Properties predicted by machine learning for known or invented materials.

[ML-r2SCAN+rVV10] a-ITZO (In:Zn:Sn = 44:33:23) (remark: a learned potential made the glass): formation energy = -1.71 eV atom⁻¹
[ML-r²SCAN] Sr2Y2CdZnTl2 (P-4m2): enthalpy of formation = -0.39 eV atom⁻¹